According to ML-r²SCAN, CdPSb (I212121) has a maximum effective transverse piezoelectric coefficient e31,f of 0.310 C/m². At the ML-r²SCAN level, BeGaH6Li (P321) shows a polaronic binding energy of a conduction electron of 151 meV. At the ML-r²SCAN level, TiGa3As2Se2 (P-4m2) shows an estimated hydrostatic deformation potential of the gap (dE_g/dlnV) of 0.09 eV. According to ML-r2SCAN+rVV10, Cl6Li2Te (P21/c) has an estimated minimum direct band gap of 3.13 eV. According to ML-r²SCAN, C4Mo2Zn5 (Cmce) has a single-crystal elastic constant C12 of 84 GPa. According to ML-r²SCAN, AgBaC (P21/m) has a sound velocity vT (shear mode) of 1.56 km/s. According to ML-r²SCAN, IrMn3Nb2 (R-3m) has an absorptive part of the interband relative permittivity at 1 eV of 44.3. At the ML-r²SCAN level, AlNb2Ru3 (Cmmm) shows a volumetric mass density of 9.6 g/cc. According to ML-r²SCAN, AuCa6I2N3 (P-1) has a volumetric mass density of 4.54 g/cc. According to ML-r2SCAN shifted to the HSE06 gap, tricalcium tungstate (Ia-3) has a theoretical maximum power conversion efficiency of a 0.5 μm thick solar cell from direct absorption of 0.0 %. At the ML-r2SCAN+rVV10 level, zinc difluoride (I-42d) shows an energy distance from the lowest conduction band to the next of 4.49 eV. At the ML-r²SCAN level, Cu3S6V2 (P1) shows an atomic volume of 18.7 Å^3/atom.